Surrogate-model predictions

CoSi(110) grown on NbIr₃(110) | ML-estimated r2SCAN+rVV10 | work of interfacial separation 4.7 J m⁻²
ZrTe₂(0001) grown on LaSn₃(111) | ML-estimated r2SCAN+rVV10 | work of interfacial separation 0.64 J m⁻²
Ni₃P(100) grown on TiC(100) | ML-estimated r2SCAN+rVV10 | work of interfacial separation 3.14 J m⁻²
Ti₆Ge₅(010) grown on WO₃(001) | ML-estimated r2SCAN+rVV10 (remark: this method failed a lab check: work of separation) | work of interfacial separation 1.66 J m⁻²